Surrogate-model predictions

* baddeleyite-type HfO2, La on Hf's site next to interstitial Be: ML-estimated HSE06 binding energy in the neutral charge state 3.59 eV